compound & space group & theory & remark & highest phonon wavenumber at q = 0 (without LO–TO splitting) [cm^-1] \\
\hline
triclinic CsKMn$_{2}$Ag$_{2}$Se$_{6}$ & P$\bar{1}$, #2 & ML-r²SCAN+rVV10 & without LO-TO splitting & 283 \\
cubic La$_{2}$AuBi & Fm$\bar{3}$m, #225 & ML-r²SCAN+rVV10 & without LO-TO splitting & 110 \\
monoclinic CaThP$_{2}$ & Pm, #6 & ML-r²SCAN+rVV10 & without LO-TO splitting & 297 \\
Rb2MnO4 & Pnma & ML-r²SCAN+U & without LO-TO splitting & 930 \\
rhombohedral Sr$_{2}$HfSi$_{2}$O$_{8}$ & R$\bar{3}$m, #166 & ML-DFT-HSE06 & without LO-TO splitting & 1050 \\
orthorhombic Ca$_{2}$MgTiS$_{5}$ & Cmc2$_{1}$, #36 & ML-DFT-r2SCAN & without LO-TO splitting & 425 \\
monoclinic RbMn$_{3}$O$_{6}$ & C2/m, #12 & ML-r²SCAN+U & without LO-TO splitting & 641 \\
rhombohedral Y$_{2}$ScTl$_{3}$O$_{9}$ & R3, #146 & ML-DFT-r2SCAN & without LO-TO splitting & 598 \\
rhombohedral MgZnSb$_{4}$O$_{8}$ & R3m, #160 & ML-r²SCAN+rVV10 & without LO-TO splitting & 728 \\
Cu2ZnGeSe4 & I-42m & ML-r²SCAN+rVV10 & without LO-TO splitting & 267 \\
orthorhombic K$_{2}$SbO$_{2}$(PO$_{4}$) & Pnma, #62 & ML-DFT-r2SCAN & without LO-TO splitting & 1138 \\
BiMgTi3O8 & #166 & ML-r²SCAN+U & without LO-TO splitting & 716 \\
cubic OTi$_{3}$ & Pm$\bar{3}$m, #221 & ML-DFT-r2SCAN & without LO-TO splitting & 465 \\
monoclinic KLi$_{2}$Al$_{2}$(AcO$_{3}$)$_{3}$ & P2/c, #13 & ML-DFT-r2SCAN & without LO-TO splitting & 825 \\
monoclinic Sr$_{3}$Hf$_{2}$MoO$_{9}$ & C2/m, #12 & ML-r²SCAN+U & without LO-TO splitting & 856 \\
orthorhombic SrGaAsTe & Cmc2$_{1}$, #36 & ML-r²SCANh & without LO-TO splitting & 246 \\
orthorhombic Gd$_{2}$MgO$_{4}$ & Cmce, #64 & ML-DFT-r2SCAN & without LO-TO splitting & 699 \\
Mn2NbIn7Cu2S14 & C2/m & ML-r²SCAN+rVV10 & without LO-TO splitting & 344 \\
tetragonal LiPd$_{4}$O$_{5}$ & P4$_{2}$/m, #84 & ML-DFT-r2SCAN & without LO-TO splitting & 618 \\
AgCuScF6 & I4122 & ML-DFT-r2SCAN & without LO-TO splitting & 537 \\
cubic ZrOSe & P2$_{1}$3, #198 & ML-DFT-r2SCAN & without LO-TO splitting & 523 \\
Hf2SnSiO8 & I-42m & ML-DFT-HSE06 & without LO-TO splitting & 879 \\
rhombohedral Sc$_{4}$GeS$_{2}$ & R$\bar{3}$m, #166 & ML-r²SCAN+rVV10 & without LO-TO splitting & 327 \\
trigonal KCa$_{4}$Hg$_{2}$GaC$_{16}$ & P3m1, #156 & ML-DFT-r2SCAN & without LO-TO splitting & 1590 \\